These calculated values have been blurred a little, so none is exact

crystal & space group & system & theory & remark & result \\
\hline
rutile SnO2 & P42/mnm & Al on Sn's site next to Ta on Sn's site & approximate HSE06 & - & binding energy E$_b$ (energy cost of separating the pair) for Al$_{Sn}^{-}$ + Ta$_{Sn}^{+}$ -> (Al$_{Sn}$–Ta$_{Sn}$)$^{0}$ 0.24 eV \\
beta-Si$_3$N$_4$ & - & H$_{i}$–Ge$_{Si}$ pair & approximate HSE06 & - & binding energy E$_b$ (energy cost of separating the pair) for E$_F$ at the VBM 0.04 eV \\
baddeleyite-type HfO$_2$ & - & Sc$_{Hf}$–La$_{Hf}$ pair & approximate HSE06 & the host may rearrange around La_Hf–Sc_Hf(+1); a lower state of La_Hf–Sc_Hf(+1) may be missing; the host may rearrange around La_Hf(+1) & binding energy E$_b$ (energy cost of separating the pair) for La$_{Hf}^{+}$ + Sc$_{Hf}^{0}$ -> (La$_{Hf}$–Sc$_{Hf}$)$^{+}$ 1.6 eV \\
baddeleyite (ZrO$_2$) & - & N$_{O}$–Ge$_{Zr}$ pair & approximate HSE06 & - & binding energy E$_b$ (energy cost of separating the pair) for Ge$_{Zr}^{0}$ + N$_{O}^{-}$ -> (Ge$_{Zr}$–N$_{O}$)$^{-}$ 0.11 eV \\
α-quartz SiO2 & P3221 & Hf on Si's site next to S on O's site & approximate HSE06 & - & binding energy E$_b$ (energy cost of separating the pair) for Hf$_{Si}^{0}$ + S$_{O}^{0}$ -> (Hf$_{Si}$–S$_{O}$)$^{0}$ 0.02 eV \\
diamond cubic Si & Fd-3m & In on Si's site next to interstitial Li & approximate HSE06 & - & binding energy E$_b$ (energy cost of separating the pair) for neutral defects 1.99 eV \\
zinc-blende InP & F$\bar{4}$3m & S$_{P}$–P$_{In}$ pair & approximate HSE06 & - & binding energy E$_b$ (energy cost of separating the pair) for P$_{In}^{0}$ + S$_{P}^{+}$ -> (P$_{In}$–S$_{P}$)$^{+}$ 0.69 eV \\
HfZrO$_4$ & Pc & H$_{i}$–V$_{Zr}$ pair, modeled as an ordered alloy & approximate HSE06 & the host may rearrange around v_Zr–H_i(+2); a lower state of v_Zr–H_i(+2) may be missing; v_Zr(0) can rearrange into a lower defect; the host may rearrange around v_Zr(0); v_Zr can rearrange into a lower defect & binding energy E$_b$ (energy cost of separating the pair) for V$_{Zr}^{0}$ + H$_{i}^{+}$ + h⁺ -> (V$_{Zr}$–H$_{i}$)$^{2+}$ 1.48 eV \\
α-SnO & P4/nmm & H$_{i}$–Y$_{Sn}$ pair & approximate HSE06 & - & binding energy E$_b$ (energy cost of separating the pair) for Y$_{Sn}^{+}$ + H$_{i}^{+}$ + 2 e⁻ -> (Y$_{Sn}$–H$_{i}$)$^{0}$ 1.41 eV \\
4H-SiC & P63mc & F on C's site next to Ge on Si's site & approximate HSE06 & - & binding energy E$_b$ (energy cost of separating the pair) for F$_{C}^{0}$ + Ge$_{Si}^{0}$ -> (F$_{C}$–Ge$_{Si}$)$^{0}$ 0.66 eV \\
β-Ga$_2$O$_3$ & C2/m & Ca$_{Ga}$–Be$_{Ga}$ pair & approximate HSE06 & the host may rearrange around Be_Ga–Ca_Ga(+1) & binding energy E$_b$ (energy cost of separating the pair) for Be$_{Ga}^{+}$ + Ca$_{Ga}^{0}$ -> (Be$_{Ga}$–Ca$_{Ga}$)$^{+}$ 1.77 eV \\
wurtzite ZnO & P63mc & Cu on Zn's site next to a vacancy of O & approximate HSE06 & - & binding energy E$_b$ (energy cost of separating the pair) for Cu$_{Zn}^{0}$ + V$_{O}^{2+}$ -> (Cu$_{Zn}$–V$_{O}$)$^{2+}$ 0.84 eV \\
wurtzite GaN & P63mc & B on Ga's site next to interstitial H & approximate HSE06 & - & binding energy E$_b$ (energy cost of separating the pair) for E$_F$ at midgap 1.46 eV \\
zinc-blende SiGe & F$\bar{4}$3m & H$_{i}$–P$_{Ge}$ pair, modeled as an ordered alloy & approximate HSE06 & - & binding energy E$_b$ (energy cost of separating the pair) for P$_{Ge}^{+}$ + H$_{i}^{-}$ -> (P$_{Ge}$–H$_{i}$)$^{0}$ 0.97 eV \\
zinc-blende GaAs & F$\bar{4}$3m & Te$_{As}$–N$_{As}$ pair & approximate HSE06 & - & binding energy E$_b$ (energy cost of separating the pair) for N$_{As}^{0}$ + Te$_{As}^{+}$ -> (N$_{As}$–Te$_{As}$)$^{+}$ 0.11 eV \\
c-In$_2$O$_3$ & - & Mg$_{In}$–Mg$_{In}$ pair & approximate HSE06 & the host may rearrange around Mg_In–Mg_In(+1); the host may rearrange around Mg_In(+1) & binding energy E$_b$ (energy cost of separating the pair) for Mg$_{In}^{0}$ + Mg$_{In}^{+}$ -> (Mg$_{In}$–Mg$_{In}$)$^{+}$ 1.84 eV \\
sphalerite-type CdTe & - & V$_{Cd}$–V$_{Cd}$ pair & approximate HSE06 & v_Cd–v_Cd can rearrange into a lower defect & binding energy E$_b$ (energy cost of separating the pair) for V$_{Cd}^{2-}$ + V$_{Cd}^{0}$ -> (V$_{Cd}$–V$_{Cd}$)$^{2-}$ 0.65 eV \\
zinc-blende AlAs & F-43m & Be on Al's site next to Be on Al's site & approximate HSE06 & - & binding energy E$_b$ (energy cost of separating the pair) for neutral defects 0.06 eV \\
C & Fd-3m & As on C's site next to P on C's site & approximate HSE06 & As_C–P_C(0) has rearranged away from the named sites; the host may rearrange around As_C–P_C(0) & binding energy E$_b$ (energy cost of separating the pair) for As$_{C}^{0}$ + P$_{C}^{0}$ -> (As$_{C}$–P$_{C}$)$^{0}$ 1.64 eV \\
zinc-blende GaP & - & S$_{P}$–Mg$_{Ga}$ pair & approximate HSE06 & - & binding energy E$_b$ (energy cost of separating the pair) for neutral defects 2.57 eV \\
CaF$_2$ & Fm$\bar{3}$m & H$_{i}$–V$_{Ca}$ pair & approximate HSE06 & the host may rearrange around v_Ca–H_i(+1); the host may rearrange around v_Ca(+1); a lower state of v_Ca(+1) may be missing & binding energy E$_b$ (energy cost of separating the pair) for Fermi level at the host's own trapped hole's level 0.54 eV \\
zircon (ZrSiO$_4$) & - & V$_{O}$–V$_{O}$ pair & approximate HSE06 & - & binding energy E$_b$ (energy cost of separating the pair) for V$_{O}^{0}$ + V$_{O}^{0}$ -> (V$_{O}$–V$_{O}$)$^{0}$ 0.21 eV \\
cubic Y$_2$O$_3$ & - & V$_{O}$–V$_{O}$ pair & approximate HSE06 & - & binding energy E$_b$ (energy cost of separating the pair) for neutral defects -0.54 eV \\
hexagonal La$_2$O$_3$ & - & Hf$_{La}$–F$_{O}$ pair & approximate HSE06 & a level of F_O(0) may be missing; a level of Hf_La(0) may be missing & binding energy E$_b$ (energy cost of separating the pair) for neutral defects 0.66 eV \\